Estimates, from a fitted model

ML-estimated bandgap [electron volts]:
Tl2Ba(GeSe3)2: 1.9
CrCo2Te2Cl3O6: 2.7
Ba2 Hg1 S3: 2.4
Br0.1Li0.9I: 5.4
Bi2 Cl1 In1 Se4 [C2/m]: 1.1
P1 S1 Se3 Y1: 2.2
Fe1 O1 Pb1 S1 [P4/nmm]: 1.1
Cu2Nb4O11: 1.9
Sn$_{2}$SbS$_{1.47}$Se$_{0.53}$I$_{3}$ [Cmcm]: 1.5
B1 O9 Te1 Y3: 4.3
Sb$_{0.7}$Bi$_{0.3}$SeI: 1.5
Al2 C3 N6: 4.7
In$_{8}$B$_{11.22}$S$_{3.78}$: 1.6
Bi3 Ce1 I3 O5: 1.9
Be3As1.52P0.48: 1.3
Ba2ZnS2Br2: 3.6
As1 Mg1 P1 Si1: 2.0
Bi$_{1.8}$Sc$_{0.2}$S$_{3}$: 1.1
Cd1 Cu1 Sc1 Se3: 1.5
Zr$_{0.96}$Hf$_{0.04}$S$_{0.38}$Se$_{1.62}$: 1.2
Bi2 Mo1 O9 Sr3: 2.7
Ag1 As1 Cd1 Se3 [Cc]: 1.5
PdP$_{1.8}$Ge$_{0.2}$: 0.8
Sr0.7Cu0.3CrO2 [R-3m]: 2.0